Crystal  Space group  System  Method  Remark  Result
junction between In0.0625Al0.75Ga0.1875Sb and InAs, coherently strained to (001)-oriented GaSb  -  -  ML-HSE06+SOC  this method failed a lab check  valence band offset ΔEv (positive if lower in InAs) 0.3 eV
a-Al0.91Ti0.09O1.545  -  -  ML-r2SCAN+rVV10  a learned potential made the glass  density 3.3 g/cm³
LiAl2AsSe2  P1  -  ML-r2SCAN meta-GGA  -  bulk elastic modulus 48 GPa
Sr2BiAsO6  P21/c  oxygen vacancy  ML-HSE06 hybrid DFT  further charges may be stable  (0/+) level relative to the valence band maximum 1.9 eV
MnPdMg4  C2/m  -  ML-r2SCAN meta-GGA  -  ωp 4.8 eV
Ni4Se3S  Pmn21  (010) surface  ML-r2SCAN meta-GGA  -  electron work function 5.4 eV
a-Al0.46Hf0.3Si0.24O1.77  -  -  ML-r2SCAN+rVV10  a learned potential made the glass  density 5.1 g/cm³
TiN10  Pma2  -  ML-r2SCAN meta-GGA  -  E_form 0.1 eV atom⁻¹
HfZr2Ru2Pt2  I4/mmm  -  ML-r2SCAN meta-GGA  -  predicted VBM–CBM gap 0.0 eV
In2ZrBr4Cl2  C2/m  -  ML-r2SCAN+rVV10  -  hole effective mass 1.1 m_0
Na3Tm2InSe6  C2/m  -  ML-r2SCAN+rVV10  -  shear modulus μ 28 GPa
SrLa2MgSi4  Cmcm  (021) surface  ML-r2SCAN meta-GGA  -  specific surface energy 0.9 J m-2